Machine-learning estimates, not calculations

estimated r²SCAN+rVV10 run on PrMg2(110) (Fd-3m)/BaNb7O9(001) (P4/mmm) stack finished: work of interfacial separation = 1.85 J/m²
estimated r²SCAN+rVV10 run on Cu(110) (Fm-3m)/Au(111) (Fm-3m) stack finished: work of interfacial separation = 2.96 J/m²